Estimated by a model fitted to DFT

| Formula | System | Functional | Binding energy (positive if they attract) (Fermi level at the valence band's top) [eV] |
|---|---|---|---|
| β-Si3N4 | P in place of one Si atom next to S replacing a N atom | surrogate HSE06 | -0.58 |